Surrogate-model predictions

Task: estimate the ML-estimated HSE06 result for a vacant oxygen site beside selenium replacing an oxygen atom in monoclinic HfO2.
Answer: binding energy for all-neutral constituents 0.66 eV